Compound & Symmetry & Functional & Energy offset between the first and second valence bands [eV] \\
\hline
Rb5Na6Be6GeF27 & R3 & ML-r²SCAN & 0.000 \\